Machine-learning estimates, not calculations

Formula & Symmetry & Case & Theory & Remark & Result \\
\hline
theta-Al2O3 & - & Si_Al substitutional defect and a single N interstitial on neighbouring sites & surrogate HSE06 & shallow levels aren't counted & ε(+3/+2) referenced to the valence band edge 0.17 eV \\
monoclinic ZrO2 & - & B atom occupying a Zr site next to substitutional P on the O sublattice & estimated HSE06 & shallow levels aren't counted & thermodynamic +4/+2 level above the valence band 2.5 eV \\
monoclinic HfO2 & P21/c & Nb on Hf's site next to interstitial Li & surrogate HSE06 & shallow levels aren't counted & 0/-1 charge-state transition energy above the VBM 5.6 eV \\
4H-SiC & - & complex of B on the Si site and a N_i interstitial & ML-estimated HSE06 & shallow levels aren't counted & energy of the -1/-2 transition above the valence band top 2.83 eV \\